1. Cd2CrInS4 [I-4, #82], neutral V_Cr defect, Cr-rich: ML-DFT-r2SCAN formation enthalpy 1.4 eV
2. film of R-3 MgPdF6(01-12) on P6/mmm zirconium diboride (0001): ML-r2SCAN+rVV10 (remark: this method failed a lab check) work of interfacial separation 5.9 J/m2
3. CaCoFe2Ti2 [Cmmm, #65]: ML-DFT-r2SCAN plasma frequency 3.0 eV
4. BeCu2Se4Sn [I-4, #82], Sb_Sn defect: ML-r2SCAN with HSE06 band edges (remark: further charges may be stable) ε(−/0) − E_v 1.0 eV
5. Au2CuSi [I4/mmm, #139]: ML-DFT-r2SCAN formation energy from the elements 0.1 eV atom⁻¹
6. AlAs0.375Sb0.625/Al0.5625Ga0.4375As0.0625Sb0.9375 heterojunction, (001) orientation, at the in-plane lattice constant of GaSb: ML-HSE06+SOC (remark: this method failed a lab check) valence-band edge of AlAs0.375Sb0.625 above that of Al0.5625Ga0.4375As0.0625Sb0.9375 -0.3 eV
7. tin (Sn) [Im-3m, #229], dilute Ru solute: ML-DFT-r2SCAN E_sol relative to the pure solute element 1.0 eV
8. ZrPdPtZn [F-43m]: ML-DFT-r2SCAN formation energy from the elements -0.8 eV atom⁻¹